Predictions of a model fitted to DFT for real and hypothetical materials.

Calculations on NaSi2P3 in C2/c with ML-r2SCAN+rVV10 yield a shear modulus of 27.4 GPa.
Calculations on Sr3YFe2Sn8 in P-3m1 with ML-r2SCAN yield a shear modulus of 26.9 GPa.
Calculations on NaHf3N4 (sodium hafnium nitride) in Pm-3m with ML-r2SCAN yield a shear modulus of 184 GPa.
With ML-r2SCAN, we obtain for Hg3SbSe2 in P3m1 a shear modulus of 6.7 GPa.
Calculations on Mg7PdMo16O32 (magnesium palladium molybdenum oxide) in I-42m with ML-r2SCAN+U yield a shear modulus of 40.2 GPa.
With ML-r2SCAN, we obtain for Sr3CaZr26Pd8Pt4 in Imm2 a shear modulus of 38.1 GPa.
Calculations on Mn6Al3Zn8Cr3Ru4 in R3 with ML-r2SCAN yield a shear modulus of 60 GPa.
Calculations on GdBi17As6Se18 in P1 with ML-r2SCAN+rVV10 yield a shear modulus of 18.2 GPa.